Formula  Space group  Method  Reflectivity (450 nm) [%]
PtNiGe  Pnma  ML-r2SCAN meta-GGA  47.2